Estimated by a model fitted to DFT

We ran ML-hybrid DFT (HSE06) on B_C–Clᵢ in β-SiC and found that its binding energy Eb (isolated defects minus complex) for B_C⁻¹ + Clᵢ⁺¹ -> (B_C–Clᵢ)⁰ is 1.59 eV.

When Ca_In–Zn_In in zinc-blende InP is calculated with surrogate hybrid DFT (HSE06) (remark: shallow levels aren't counted), the double acceptor level (-1/-2) above Ev is 0.31 eV.

We ran ML-predicted hybrid DFT (HSE06) on Se on As's site next to Si on Ga's site in zinc-blende GaAs [F-43m] and found that its binding energy Eb (isolated defects minus complex) for Se_As⁺¹ + Si_Ga⁺¹ + 2 e⁻ -> (Se_As–Si_Ga)⁰ is -0.1 eV.

We ran ML-hybrid DFT (HSE06) on Br_N–C_Si in beta-Si₃N₄ [P6₃/m] and found that its binding energy Eb (isolated defects minus complex) for Br_N⁰ + C_Si⁻² -> (Br_N–C_Si)⁻² is 3.31 eV.

When Re_Ga–Sc_Ga in α-GaN is calculated with ML-estimated hybrid DFT (HSE06), the binding energy Eb (isolated defects minus complex) for Re_Ga⁺³ + Sc_Ga⁰ -> (Re_Ga–Sc_Ga)⁺³ is 0.03 eV.

When migration of the Pd interstitial in tetragonal ZrSiO₄ [I4₁/amd] (zircon-type, charge state 0) is calculated with surrogate hybrid DFT (HSE06), the migration barrier is 0.09 eV.

We ran estimated hybrid DFT (HSE06) on Br_O–Hᵢ in bixbyite In₂O₃ [Ia3̄] and found that its binding energy Eb (isolated defects minus complex) for Br_O⁺¹ + Hᵢ⁺¹ -> (Br_O–Hᵢ)⁺² is -0.29 eV.

When C_O–In_Si in hafnon (HfSiO₄) is calculated with ML-predicted hybrid DFT (HSE06), the binding energy Eb (isolated defects minus complex) for neutral defects is 3.44 eV.

When Be_Hf–Cuᵢ in monoclinic HfO₂ is calculated with surrogate hybrid DFT (HSE06), the binding energy Eb (isolated defects minus complex) for Be_Hf⁻² + Cuᵢ⁺¹ -> (Be_Hf–Cuᵢ)⁻¹ is 1.85 eV.

We ran ML-estimated DFT (r2SCAN) on migration of the Pt interstitial in cubic CaF₂ [Fm3̄m] (fluorite-type, charge state +2) and found that its migration barrier is 2.12 eV.

We ran ML-predicted hybrid DFT (HSE06) on Al_C–Ga_C in diamond (C) and found that its binding energy Eb (isolated defects minus complex) for neutral defects is 2.89 eV.

When I_S–V_W in tungstenite (WS₂) [P6₃/mmc] is calculated with surrogate hybrid DFT (HSE06), the binding energy Eb (isolated defects minus complex) for EF at the VBM is 1.22 eV.

We ran ML-estimated hybrid DFT (HSE06) on Ca on Y's site next to Fe on Y's site in cubic Y2O3 [Ia-3] (remark: shallow levels aren't counted) and found that its double donor level (+2/+1) above Ev is 0.31 eV.

When B_W–Ta_W in 2H-WSe₂ [P6₃/mmc] is calculated with surrogate hybrid DFT (HSE06) (remark: shallow levels aren't counted), the triple acceptor level (-2/-3) above Ev is 1.15 eV.

We ran ML-hybrid DFT (HSE06) on P_O–Oᵢ in hexagonal La₂O₃ [P3̄m1] (remark: shallow levels aren't counted) and found that its transition level (+7/+5) above Ev is 0.5 eV.

We ran ML-estimated hybrid DFT (HSE06) on Hf_Zr–W_Zr in m-ZrO₂ and found that its binding energy Eb (isolated defects minus complex) for Hf_Zr⁰ + W_Zr⁺¹ -> (Hf_Zr–W_Zr)⁺¹ is 0.03 eV.